{"compound": "triclinic C19H16ClNO", "space_group": "P-1", "method": "ML-r2SCAN+rVV10 shifted to the HSE06 gap", "birefringence (λ = 589 nm)": 0.5}
{"compound": "tetragonal SrNa2GeS4", "space_group": "I-42m", "method": "ML-r2SCAN shifted to the HSE06 gap", "birefringence (λ = 589 nm)": 0.03}
{"compound": "orthorhombic Mg2RbKCsFrH8", "space_group": "Cmcm", "method": "ML-r2SCAN shifted to the HSE06 gap", "birefringence (λ = 589 nm)": 0.008}
{"compound": "K3LiS2", "space_group": "R-3c", "method": "ML-r2SCAN+rVV10 shifted to the HSE06 gap", "birefringence (λ = 589 nm)": 0.014}
{"compound": "triclinic ReP2O7", "space_group": "P-1", "method": "ML-r2SCAN shifted to the HSE06 gap", "birefringence (λ = 589 nm)": 0.08}
{"compound": "monoclinic InSc2N3", "space_group": "C2/m", "method": "ML-r2SCAN shifted to the HSE06 gap", "birefringence (λ = 589 nm)": 0.07}
{"compound": "CaAl2Ir2S7", "space_group": "P21/c", "method": "ML-r2SCAN shifted to the HSE06 gap", "birefringence (λ = 589 nm)": 0.24}
{"compound": "orthorhombic SnScAgS4", "space_group": "Imma", "method": "ML-r2SCAN shifted to the HSE06 gap", "birefringence (λ = 589 nm)": 0.14}
{"compound": "orthorhombic Cu3MoO9Se", "space_group": "Pnma", "method": "ML-r2SCAN shifted to the HSE06 gap", "birefringence (λ = 589 nm)": 0.10}
{"compound": "monoclinic CuSrSbS3", "space_group": "P21/m", "method": "ML-r2SCAN shifted to the HSE06 gap", "birefringence (λ = 589 nm)": 0.3}
{"compound": "monoclinic CuLaBaO3", "space_group": "P21/m", "method": "ML-r2SCAN+rVV10 shifted to the HSE06 gap", "birefringence (λ = 589 nm)": 0.11}
{"compound": "CsTlBeBr4", "space_group": "P21/m", "method": "ML-r2SCAN shifted to the HSE06 gap with spin–orbit coupling", "birefringence (λ = 589 nm)": 0.04}